Values estimated by a neural network for possibly hypothetical materials (not simulated directly)

| compound | space group | case | functional | remark | result |
|---|---|---|---|---|---|
| C6H4N3NaO3S | P2_1/c, monoclinic | - | ML-r2SCAN+rVV10 | - | hole mass 10.9 m_e |
| Al3Ta2 | C2/m, monoclinic | - | ML-r2SCAN | - | shear modulus 88 GPa |
| WNiSr2O6 | Fm-3m, cubic | O diffusing interstitially, path: the easiest | ML-r2SCAN+U on a learned potential's paths | - | migration barrier 1.04 eV |
| amorphous Cu65B27Zr8 oxynitride with 5% N | - | - | ML-r2SCAN+rVV10 | a learned potential made the glass | formation energy -1.74 eV/atom |
| Zn(0001)/YVO4(100) (zircon type) stack | - | - | ML-r2SCAN+rVV10 with HSE06 band edges | - | electron barrier 0.29 eV |
| amorphous Ta81Nb13Co6 oxide | - | - | ML-r2SCAN with HSE06's shift | a learned potential made the glass; this method failed a lab check | estimated Tauc gap 4.46 eV |
| interface of AlSb0.875P0.125 with InP on a (001) InP substrate | - | - | ML-HSE06+SOC | this method failed a lab check | hole barrier from the first layer into the second 0.79 eV |
| Ga6ReB2W2C5(11-23) surface | P6_3mc, hexagonal | - | ML-r2SCAN | - | surface energy 1.73 J/m2 |
| Ho2Ba3O6(11-20) surface | P-3m1, trigonal | from the bulk band edges | ML-r2SCAN | 4f levels left out | ionization energy 3.56 eV |
| Nb2Se9(001) (P-1) with a ZnGa2Te4(100) (I-4) overlayer | - | - | ML-r2SCAN+rVV10 with HSE06 band edges | - | valence offset (film less substrate) 0.09 eV |
| P213 PtAl(100) on I-42d MgGeAs2(001) | - | - | ML-r2SCAN+rVV10 with HSE06 band edges | this method failed a lab check | electron barrier 1.01 eV |
| AuSc3N(001) surface | Imma, orthorhombic | - | ML-r2SCAN | - | surface energy 1.69 J/m2 |
| Mo7Ta7N18 | C2/m, monoclinic | - | ML-r2SCAN | - | formation energy -0.91 eV/atom |
| Zr3Hf4N | Cmc2_1, orthorhombic | - | ML-r2SCAN | - | bulk modulus 117 GPa |
| interface of In0.3125Al0.6875As0.1875P0.8125 with ZnSe on a (001) GaAs substrate | - | - | ML-HSE06+SOC | this method failed a lab check | electron barrier from the first layer into the second -0.03 eV |
| Y4As3PO16 | P2/c, monoclinic | - | ML-r2SCAN, quasi-harmonic to first order | - | mean linear thermal expansion at 300 K by r2SCAN 5.3 10⁻⁶/K |
| amorphous Se-Sb-As-S (29 at.% Sb, 15 at.% As and 4 at.% S, balance Se) | - | - | ML-r2SCAN+rVV10 | a learned potential made the glass | density 4.96 g/cm³ |
| ZnTi2MgHf2 | Cmmm, orthorhombic | - | ML-r2SCAN | - | phonon-limited resistivity at 300 K 78 μΩ cm |
| CuAl/N-terminated diamond(001) interface | - | - | ML-r2SCAN | - | interface energy 2.33 J/m² |
| Ni3CoIn3Sr2O15 | P4, tetragonal | - | ML-HSE06 | - | estimated band gap 1.33 eV |
| PtPdRuTi | Pmmm, orthorhombic | - | ML-r2SCAN | - | shear modulus 130 GPa |
| YN(100) (Fm-3m) with a MnTe(11-20) (P6_3/mmc) overlayer | - | - | ML-r2SCAN+rVV10 with HSE06 band edges | - | valence offset (film less substrate) 0.47 eV |
| Al2O3(100) (C2/m)/SrZnO2(001) (Pnma), fit 2 | - | - | ML-r2SCAN+rVV10 | this method failed a lab check | work of separation 1.24 J/m² |
| Rh2Ge on Ge(001) | - | - | ML-r2SCAN with HSE06 band edges | this method failed a lab check | electron barrier 0.65 eV |
| Fe2In4Cd3Sr2BaTe15 | Pm, monoclinic | - | ML-r2SCAN+rVV10 | - | shear modulus 12.6 GPa |
| Co3FeAs4O16 | Pm, monoclinic | - | ML-r2SCAN+U | - | mean electron effective mass 24.6 m_e |
| CoMoH38C20Br2O6 | C2/m, monoclinic | - | ML-r2SCAN+rVV10 | - | hole mass 22.7 m_e |
| InBa3O(021) surface | Cmcm, orthorhombic | - | ML-r2SCAN | - | surface energy 0.39 J/m2 |
| MoNi3/3C-SiC(110) interface | - | - | ML-r2SCAN | - | interface energy 1.77 J/m² |
| Ca6Hf3Ta5N14 | P-3m1 | - | ML-r2SCAN | - | shear modulus 159 GPa |
| PtPdMn2 | P4/mmm, tetragonal | - | ML-r2SCAN | - | formation energy -0.66 eV/atom |
| Sr4SiSe2 | Amm2, orthorhombic | - | ML-r2SCAN | - | plasma frequency 0.62 eV |